Rough figures, taken from calculations and perturbed at random

Crystal	Space group	Case	Theory	Remark	Result
LiTaO3	R3c	substitutional F on the O sublattice diffusing with a O vacancy with charge +3, rhombohedral	approximate HSE06	The guest and the vacancy have formal charges of one sign, so they may repel, and be kept together only by the definition	migration enthalpy (in all three dimensions) 1.11 eV
BN	-	interstitial C atoms carrying total charge 0, zinc-blende	approximate r2SCAN	-	migration barrier (in all three dimensions) 2 eV
AlN	P63mc	interstitial Pd in charge state 0, wurtzite	approximate r2SCAN	-	migration barrier (within the (0 0 1) plane) 1 eV
TiO2	P42/mnm	K migration by the interstitial mechanism, rutile, charge +1	approximate HSE06	-	migration barrier (along [0 0 1]) 1.75 eV
HfO2	Pca21	C migration by the vacancy mechanism, polar orthorhombic, on O's site, paired with a vacancy of O, charge 0	approximate r2SCAN	-	hopping barrier for long-range diffusion (along [0 0 1]) 1.35 eV